Neither calculated nor measured, every value below is a machine-learned model's estimate of what the named method would find. Some random noise has been added.

The ML-estimated HSE06 binding energy for the 1NN complex of the N-on-O substitution with Cu at an interstitial site in hexagonal La2O3 (remark: all defects neutral) is about 3.6 eV.
For Mn at an interstitial site and Sb substituting for O on neighbouring sites in Cu2O (Pn-3m), the defect-pair binding energy (all species neutral, positive for attraction) at the ML-estimated HSE06 level of theory is 1.52 eV.
Within ML-estimated HSE06, the binding energy (energy released when two neutral defects form a neutral pair) for S substituting for O paired with the Si_Hf substitutional defect at nearest-neighbour distance in monoclinic HfO2 comes to 2.2 eV.
The ML-estimated r2SCAN+rVV10 number for the relaxed work of adhesion of a layer of Rh(001) on a substrate of HfO2(-111) (baddeleyite structure) with H at a coverage of 1/3 ML sandwiched between them (remark: this method failed a lab check: a work of adhesion's change between two substrates) is 1.4 J/m².
Entry for the Sn(100)-on-Ta-ended TaB2(0001) (aluminium diboride structure) interface carrying 3.0 atoms of F per square nanometre (remark: not checked against measurements): ML-estimated r2SCAN impurity-modified work of separation = about 1.71 J/m2.
ML-estimated HSE06 predicts the neutral-state binding energy for the C interstitial next to one Bi atom in place of a host Si atom in Si (Fd-3m) to be 0.89 eV.
For the neutral-pair binding energy of substitutional Br and Ti on the Ge sublattice in adjacent positions in the Ge lattice, ML-estimated HSE06 yields 2.1 eV.
The neutral-state binding energy for the 1NN complex of Bi at a site normally held by O with interstitial Ag in wurtzite BeO, according to ML-estimated HSE06, is 4.8 eV.
Checked the ML-estimated r2SCAN relaxed film-substrate work of separation for an overlayer of Pd(001) on rock salt-type TiN(001) with 11.2 atoms/nm² of Ti at the buried interface (remark: not checked against measurements) and got 3.17 J/m2.
For Ge containing an extra Mo atom between lattice sites and substitutional P on the Ge site as nearest neighbours (remark: all defects neutral), the ML-estimated HSE06 pair binding energy is 0.4 eV.
According to ML-estimated r2SCAN, the work of separation (relaxed separated slabs minus the joined interface, per unit area, with the impurity on its preferred side) for the Pt(001)/X1 oxyorthosilicate-type La2SiO5(100) interface with O at 0.54 monolayer coverage (remark: not checked against measurements) equals 0.7 J/m².
The ML-estimated HSE06 result for the trap binding energy (last interstitial only, all species neutral, positive if trapped) of a cluster of four B substituted next to a vacancy in silicon with a single Na interstitial attached is about 3.88 eV.
Evaluating the work of separation (relaxed separated slabs minus the joined interface, per unit area, with the impurity on its preferred side) for an overlayer of Cd(0001) on TiO2-ended cubic perovskite-type BaTiO3(001) with B at an areal density of 10.5 nm^-2 at the buried interface (remark: this method failed a lab check: a work of adhesion's change between two substrates) with ML-estimated r2SCAN+rVV10 gives 1.60 J/m2.
ML-estimated HSE06 | Sr occupying one Ge site and one Be atom in place of a host Ge atom in adjacent positions in the SiGe (F-43m) lattice | binding energy (cost of moving the two defects far apart, all species neutral) | 1.2 eV
The value we adopt for the ML-estimated HSE06 pair dissociation energy (energy needed to split the neutral pair into isolated neutral defects) of an adsorbed Mn atom and an added Pt atom on top of the layer in adjacent positions in the monolayer MoSe2 lattice is 1.3 eV.
The ML-estimated r2SCAN best-site segregation energy (interface minus semiconductor interior) for one Pd atom in an interstitial position placed at the Ni2B-on-Si(001) interface (remark: an idealized interface) is about -1.42 eV.
Entry for the RuAl(110)-on-rhombohedral oxyfluoride-type YOF(0001) interface carrying 8.1e14 Mg atoms per square centimetre (remark: this method failed a lab check: a work of adhesion's change between two substrates): ML-estimated r2SCAN+rVV10 work of separation (relaxed separated slabs minus the joined interface, per unit area, with the impurity on its preferred side) = about 0.9 J/m².
